Machine-learning estimates for possibly hypothetical materials (not calculations).

Within ML-r2SCAN+rVV10, Al3Sc(111) on K-ended KMgF3(001) (cubic perovskite structure) (remark: this method failed a lab check) is found to have a W_sep of 0.34 J/m². Within ML-r2SCAN+rVV10, Ta(110) deposited on Sr-terminated SrMoO3(001) (cubic perovskite type) (remark: this method failed a lab check) is found to have a W_sep of 1.64 J/m². Within ML-r2SCAN+rVV10, Tl(0001) deposited on MoO3(100) (molybdite type) (remark: this method failed a lab check) is found to have a W_sep of 0.71 J/m². Al(001) on LiTaO3(11−20) (lithium niobate structure) was studied in ML-r2SCAN+rVV10 (remark: this method failed a lab check), where its W_sep equals 1.26 J/m².